## AgGdO2 (P21/m, No. 11), T = 300 K
ML-r2SCAN+rVV10 results
median relaxation time of heat-carrying phonons: 24.8 ps

## Si3PtO8 (R-3m, No. 166), T = 300 K
ML-r2SCAN+U+rVV10 results
median relaxation time of heat-carrying phonons: 23.2 ps

## Y4VF10 (C2/m, No. 12), T = 300 K
ML-r2SCAN+U results
median relaxation time of heat-carrying phonons: 7.0 ps

## MgInAlSe4 (I-4, No. 82), T = 300 K
ML-r2SCAN+rVV10 results
median relaxation time of heat-carrying phonons: 37.7 ps

## Cd4Cu8Si3GeSe4S12 (C2/c), at 300 K
ML-r2SCAN results
median relaxation time of heat-carrying phonons: 35.0 ps

## Sc3Ag5Bi2O10 (Pc), at 300 K
ML-r2SCAN results
median relaxation time of heat-carrying phonons: 4.5 ps

## ReRuSeS3 (P3m1, No. 156), T = 300 K
ML-r2SCAN+rVV10 results
median relaxation time of heat-carrying phonons: 46 ps

## Ni2(SO3)(SO4) (Pnc2, No. 30), T = 300 K
ML-r2SCAN results
median relaxation time of heat-carrying phonons: 6.7 ps

## ZnCoF5 (C2/c, No. 15), T = 300 K
ML-r2SCAN+U results
median relaxation time of heat-carrying phonons: 1.40 ps

## MgZnTiO4 (P4122), at 300 K
ML-r2SCAN results
median relaxation time of heat-carrying phonons: 23.0 ps

## Co5CdO8 (R-3m, No. 166), T = 300 K
ML-r2SCAN+U results
median relaxation time of heat-carrying phonons: 22.7 ps

## Hg3MnTe4 (P31m), at 300 K
ML-r2SCAN+rVV10 results
median relaxation time of heat-carrying phonons: 16.4 ps

## Al6InAgTe10As2 (Pca21), at 300 K
ML-r2SCAN results
median relaxation time of heat-carrying phonons: 22.9 ps

## Ba6YAl(BO3)6 (R-3), at 300 K
ML-r2SCAN results
median relaxation time of heat-carrying phonons: 10.8 ps

## CaPdTeO6 (P312, No. 149), T = 300 K
ML-r2SCAN results
median relaxation time of heat-carrying phonons: 13.8 ps

## CaMnF6 (R-3), at 300 K
ML-r2SCAN+U results
median relaxation time of heat-carrying phonons: 2.60 ps